compound	space group	system	functional	barrier height for migration [eV]
PbSb4Te7	P-3m1, No. 164	Pb vacancy hopping, path: the easiest	ML-HSE06 on a learned potential's paths	1.62
Ba2MgSb2	Ibam, No. 72	Sb_{i} diffusion, path: the easiest	ML-HSE06 on a learned potential's paths	0.56
Ca2MnSbO6	P2_1/m, No. 11	Ca vacancy hopping, ion charge: 2, path: the easiest	ML-HSE06 on a learned potential's paths	2.41
Ge2Pt3	Immm, No. 71	Pt vacancy hopping, path: the easiest	ML-r2SCAN on a learned potential's paths	1.34
Ba2BeSb2	Ibam, No. 72	Be_{i} diffusion, ion charge: 2, path: the easiest	ML-r2SCAN+rVV10 on a learned potential's paths	0.80
LaCoIr	C2/m, No. 12	Ir vacancy hopping, path: the easiest	ML-r2SCAN on a learned potential's paths	1.87
NH4CH2NS2	Pca2_1, No. 29	S vacancy hopping, ion charge: 3, path: the easiest	ML-r2SCAN on a learned potential's paths	0.81
Ba3GaSn2O9	P4mm, No. 99	O vacancy hopping, path: the easiest	ML-r2SCAN on a learned potential's paths	0.84
Li4Sb3NbO12	R3, No. 146	Li_{i} diffusion, ion charge: 1, path: the easiest	ML-HSE06 on a learned potential's paths	0.84
Ba2Ca2MnO5	P213	Mn migration by the vacancy mechanism, charge: 2, path: the easiest	ML-r2SCAN on a learned potential's paths	1.56
Li4O(O2)	Pnma	Li migration by the vacancy mechanism, charge: -1, path: the easiest	ML-r2SCAN on a learned potential's paths	0.36
AgBi2TeO8	C2/m, No. 12	O vacancy hopping, path: the easiest	ML-r2SCAN on a learned potential's paths	0.77
La6AuIn2	P42/mnm	La migration by the interstitial mechanism, path: the easiest	ML-r2SCAN on a learned potential's paths	0.28
HgZrO3	R-3c, No. 167	O_{i} diffusion, ion charge: 1, path: the easiest	ML-r2SCAN on a learned potential's paths	1.10
Mg2TaN3	Fddd	Ta migration by the vacancy mechanism, charge: 2, path: the easiest	ML-r2SCAN on a learned potential's paths	3.35
Cu3HoS4	I-42m, No. 121	Cu_{i} diffusion, path: the easiest	ML-r2SCAN on a learned potential's paths	0.15